Compound & Space group & Case & Method & Remark & Result \\
\hline
As$_2$Ge$_2$Sn$_3$Zn & #115 & - & ML-HSEsol & - & estimated band gap 0.10 eV \\
AgGaTe$_2$(110) (I$\bar{4}$2d) deposited on ScAlN$_2$(010) (Pmc2$_1$) [wurtzite (10-10)] & - & - & ML-r2SCAN+rVV10 with HSE06 band edges & - & VBO (AgGaTe$_2$ relative to ScAlN$_2$) 1.34 eV \\
Ca-Au-Zn compound Ca$_2$Au$_7$Zn$_2$ & #12 & - & ML-r2SCAN & - & estimated band gap 0.00 eV \\
ruthenium germanide RuGe & #137 & (001)-oriented surface & ML-r2SCAN & - & workfunction 4.63 eV \\
non-crystalline AlPSeS (atomic ratio Al:P:Se:S = 26:21:29:24) & - & - & ML-r2SCAN with HSE06's shift & a learned potential made the glass; this method failed a lab check & estimated optical gap E$_{opt}$ from Tauc extrapolation 2.37 eV \\
La2Sb2IrPd2 & Fm-3m & - & ML-r2SCAN & - & resistivity ρ at 300 K 82 μΩ-cm \\
Bi & #166 & Ag in dilute solid solution & ML-r2SCAN+rVV10 & - & solution energy relative to the elemental solute 1.09 eV \\
AgBiP$_2$S$_6$ & #2 & point defect $\mathrm{V_{Ag}}^{0}$, Ag-rich & ML-r2SCAN+rVV10 & - & defect formation energy 0.91 eV \\
Ru(0001) (P6$_3$/mmc) on SnS$_2$(0001) (P$\bar{3}$m1) & - & - & ML-r2SCAN+rVV10 with HSE06 band edges & this method failed a lab check & barrier height Φ$_{Bn}$ 0.65 eV \\
TmSiHgPt6 & I4/mmm & - & ML-r2SCAN & - & formation energy from the elements -0.74 eV/atom \\
amorphous Si81Y19 oxynitride with 39% N & - & - & ML-r2SCAN with HSE06's shift & a learned potential made the glass; this method failed a lab check & estimated optical gap E$_{opt}$ from Tauc extrapolation 4.94 eV \\
crystalline Mo$_3$Zn on top of ZrO$_2$, with 7 interfacial O atoms per nm² & - & - & ML-r2SCAN & a learned potential made the glass & unrelaxed work of separation 2.56 J m-2 \\